We used a machine-learned model to estimate what the named method would give for every value below; these are not calculations or measurements. Some random noise has been added.

Here the work of separation for a film of Os(0001) on fluorite-type CaF2(111) with 10.1 atoms/nm² of Si at the interface (remark: this method failed a lab check: a work of adhesion's change between two substrates) is given by surrogate r2SCAN+rVV10 as 0.69 J/m².
The short answer is that the surrogate r2SCAN impurity-modified work of separation for Al-ended 211 MAX-type V2AlC(0001) covered first with 9.3e14 Ti atoms per square centimetre and then with TiN(001) (remark: not checked against measurements) is about 2.7 J/m².
The interfacial work of separation (both surfaces relaxed, impurity retained by the one that binds it more strongly) obtained with surrogate r2SCAN for the Mo(110)/B-type pentoxide-type Nb2O5(111) junction incorporating a sheet density of 6.9e14 F atoms per cm² (remark: not checked against measurements) is about 0.7 J/m².
Evaluating the work of separation (relaxed separated slabs minus the joined interface, per unit area, with the impurity on its preferred side) for the interface between Os(0001) and YF3(001) (β-YF3 structure) containing 6.9 F atoms per square nanometre (remark: not checked against measurements) with surrogate r2SCAN gives 0.9 J/m2.
Surrogate r2SCAN+rVV10 relaxed work of separation for an interface holding H at a coverage of 0.46 ML between TiAl(101) and ZrO2-ended BaZrO3(001) (cubic perovskite structure) (remark: this method failed a lab check: a work of adhesion's change between two substrates): about 1.11 J/m².
What does surrogate r2SCAN+rVV10 give for the relaxed interfacial work of separation of the W(110)/Ta-ended tungsten carbide-type TaN(10-12) junction incorporating an amount of B equivalent to 1/4 ML (remark: this method has passed no lab check, and failed one on pairs that react)? 5.7 J/m2.
For an interface holding 3.0 S atoms per square nanometre between Cu3Au(111) and SrO(001) (rock salt structure) (remark: this method failed a lab check: a work of adhesion's change between two substrates), the work of separation after relaxation expected from surrogate r2SCAN+rVV10 is 0.8 J/m2.
Applied to a layer of Ir(001) on a substrate of rhombohedral perovskite-type LaAlO3(11-20) with O at an areal density of 6.6 nm^-2 sandwiched between them (remark: not checked against measurements), surrogate r2SCAN gives the relaxed film-substrate work of separation as about 1.5 J/m².
As for the In(101)/TiO2-ended cubic perovskite-type SrTiO3(001) stack with 6.6 Zr atoms per square nanometre between the layers (remark: not checked against measurements), the interfacial work of separation (both surfaces relaxed, impurity retained by the one that binds it more strongly) with surrogate r2SCAN comes out at 2.7 J/m2.
Q: What is the surrogate r2SCAN work of separation (relaxed, with the impurity staying on whichever surface gives the lower energy) for an overlayer of Pt(111) on tetragonal zirconia-type HfO2(101) with an amount of Al equivalent to 0.57 ML at the buried interface (remark: not checked against measurements)? A: 1.2 J/m².
